Rough figures, taken from calculations and perturbed at random

GaN, diffusion of interstitial zirconium, q=+4
functional: approximate HSE06
remark: In r2SCAN a form with the displaced host atom further from the guest, or the host further rearranged, lies up to 0.2 eV below the lowest compact form
ΔE$_m$ for migration in the (0 0 1) plane: 1.97 eV

Al2O3 in C2/m, In migration by the interstitial mechanism, θ-phase, charge +1
functional: approximate r2SCAN
E$_m$ along [0 1 0]: 0.91 eV

Al, aluminum-vacancy-assisted migration of aluminum-site niobium
functional: approximate r2SCAN
barrier to long-range migration in three dimensions: 2.46 eV

BN in F$\bar{4}$3m, boron-vacancy-assisted migration of boron-site iron, zinc-blende, q=-3, unpaired electrons: 1
functional: approximate HSE06
barrier to long-range migration in three dimensions: 4.33 eV

BeO in P6$_3$mc, diffusion of interstitial germanium, wurtzite, q=0
functional: approximate r2SCAN
ΔE$_m$ for migration in the (0 0 1) plane: 1 eV

ZnS in F$\bar{4}$3m, diffusion of interstitial bromine, zinc-blende, q=+1
functional: approximate r2SCAN
barrier to long-range migration in three dimensions: 0.78 eV

GeO$_2$ in P3$_1$21, diffusion of interstitial argon, α-quartz, q=0
functional: approximate r2SCAN
E$_m$ along [0 0 1]: 0.51 eV

TiO$_2$ in P4$_2$/mnm, diffusion of interstitial cobalt, rutile, q=+3
functional: approximate r2SCAN
remark: 1 of the search's elastic bands or relaxations gave no result, which could hide a lower path; The test that the top is a first-order saddle didn't settle; At the highest saddle the closed shell isn't the lowest electronic state; If the spin changes on the way, to 2 unpaired electrons, the barrier in r2SCAN could be as low as 1.09 eV; If the spin changes on the way, to 2 unpaired electrons, the barrier in HSE06 could be as low as 0.88 eV; If the spin changes on the way, to 4 unpaired electrons, the barrier in r2SCAN in the smaller cell could be as low as 1.37 eV
E$_m$ along [0 0 1]: 2.38 eV

TiN, diffusion of interstitial oxygen
functional: approximate r2SCAN
barrier to long-range migration in three dimensions: 1.16 eV

SnO$_2$ in P4$_2$/mnm, diffusion of interstitial arsenic, rutile, q=+5
functional: approximate r2SCAN
E$_m$ along [0 0 1]: 0.97 eV

Sc$_2$O$_3$ in Ia$\bar{3}$, diffusion of interstitial magnesium, bixbyite, q=+2
functional: approximate r2SCAN
remark: 1 of the search's elastic bands or relaxations gave no result, which could hide a lower path
barrier to long-range migration in three dimensions: 1.83 eV

Ru in P63/mmc, Ta migration by the vacancy mechanism, hcp, on Ru's site, paired with a vacancy of Ru
functional: approximate r2SCAN
barrier to long-range migration in three dimensions: 2.63 eV

WSe$_2$ in P6$_3$/mmc, selenium-vacancy-assisted migration of selenium-site oxygen, bulk 2H, q=0
functional: approximate HSE06
ΔE$_m$ for migration in the (0 0 1) plane: 3.11 eV

MoS2 in P63/mmc, Se migration by the vacancy mechanism, bulk 2H, on S's site, paired with a vacancy of S, charge 0
functional: approximate r2SCAN
remark: At the highest saddle the closed shell isn't the lowest electronic state; If the spin changes on the way, to 2 unpaired electrons, the barrier in r2SCAN could be as low as 2.49 eV; If the spin changes on the way, to 2 unpaired electrons, the barrier in HSE06 could be as low as 2.41 eV
ΔE$_m$ for migration in the (0 0 1) plane: 2.82 eV

InGaAs2 in P-4m2, O migration by the interstitial mechanism, ordered zinc-blende, charge 0
functional: approximate r2SCAN
ΔE$_m$ for migration in the (0 0 1) plane: 1.73 eV

BAs in F-43m, Ca migration by the vacancy mechanism, zinc-blende, on B's site, paired with a vacancy of B, charge -4
functional: approximate r2SCAN
remark: The guest and the vacancy have formal charges of one sign, so they may repel, and be kept together only by the definition; The r2SCAN search in 216 sites also met a path whose top is at only about 3.2 eV
barrier to long-range migration in three dimensions: 4.29 eV